Output of a DFT surrogate for materials that may not exist (not first-principles results):

ML-HSE06 run on CuWF6 (P1) finished: estimated Eg = 1.33 eV
ML-QSGW run on Hf8GeTe7Se32 (C2/m) finished: estimated Eg = 1.26 eV
ML-HSE06 run on PbTaNbO6 (P2_1/m) finished: estimated Eg = 3.90 eV
ML-HSE06 run on Cu3GeSe4 (Pmn2_1) finished: estimated Eg = 0.00 eV
ML-HSE06 run on Cs2AgGaF6 (Fm-3m) finished: estimated Eg = 4.83 eV
ML-HSE06 run on NaBaYCl6 (P-31c) finished: estimated Eg = 6.73 eV
ML-HSE06 run on La2SiCl2 (P-3m1) finished: estimated Eg = 0.67 eV
ML-HSE06 run on Hf6OsMo11O48 (Cm) finished: estimated Eg = 2.13 eV
ML-DD-RSH-CAM with spin-orbit coupling run on AgCd2AlS4 (I-4) finished: estimated Eg = 3.12 eV
ML-HSE06 run on Cs3In2Cl9 (R-3c) finished: estimated Eg = 4.76 eV
ML-HSE06 run on Ni2Sc3As6TeO24 (R3) finished: estimated Eg = 1.11 eV
ML-DD-r²SCANH with spin-orbit coupling run on K2ZrSnTe4 (P2/c) finished: estimated Eg = 0.90 eV
ML-HSE06 run on OsCl3F (Pmma) finished: estimated Eg = 2.11 eV
ML-HSE06 run on AgZnCl3 (C2/c) finished: estimated Eg = 3.99 eV
ML-HSE06 run on PtZnV (Pca2_1) finished: estimated Eg = 0.00 eV
ML-HSE06 run on CuAu7(SeO3)8 (P-1) finished: estimated Eg = 1.31 eV